# Values estimated by a neural network (not calculations)

Calculations on Cs2K2PtO4 (C2/m, no. 12) (T = 300 K) with ML-r2SCAN meta-GGA yield an isotopically pure lattice thermal conductivity of 1.25 W/(m K).